Rough figures, taken from calculations and perturbed at random

At the approximate HSE06 level, C on O's site next to Nb on Hf's site in monoclinic HfO2 (space group P21/c) (remark: C_O–Nb_Hf(+5) may not be converged) shows a transition level above valence band (+5/+4) of 2.28 eV.

At the approximate HSE06 level, substitutional Ge on the Si site immediately neighbouring the F interstitial in 4H-SiC shows a neutral-state association energy of -0.38 eV.

At the approximate HSE06 level, H at an interstitial site and interstitial H side by side in ZrSiO4 (space group I41/amd) shows a binding energy (positive if they attract) (H_i(-1) + H_i(+1) → H_i–H_i(0)) of 1.05 eV.

At the approximate HSE06 level, the 1NN complex of C occupying one Si site with a single C atom replacing Si in β-Si3N4 shows a fixed-charge binding energy (q = 0) of -0.23 eV.

According to approximate HSE06, the N_O-Si_Ga complex in β-Ga2O3 (remark: the host may rearrange around N_O–Si_Ga(+6); N_O–Si_Ga(+6) may not be converged) has a binding energy associated with N_O(+4) + Si_Ga(+1) + h⁺ → N_O–Si_Ga(+6) of -1.22 eV.

At the approximate r2SCAN level, diffusing Cl interstitials in charge state -1 in ZrO2 (space group P42/nmc) (tetragonal) (remark: The r2SCAN search in the smaller supercell gave a path whose top lies 0.7 eV above this path's highest saddle in that same cell; With this defect the whole of the smaller supercell can distort from the tetragonal structure, and fall in r2SCAN by 1.8 eV; The lowest form's or the saddle's largest moves, in the smaller cell and then in HSE06, add up to over 0.8 Å, so HSE06's value is less sure) shows a rate-limiting migration barrier (within the (0 0 1) plane) of 0.89 eV.

At the approximate HSE06 level, a hafnium atom occupying an aluminum site next to interstitial hydrogen in α-Al2O3 shows a charge-neutral pair binding energy of 3.79 eV.

According to approximate r2SCAN, the Al_Zn–V_Zn complex with charge -1 in wurtzite ZnO has an activation energy for migration (within the (0 0 1) plane) of 1.59 eV.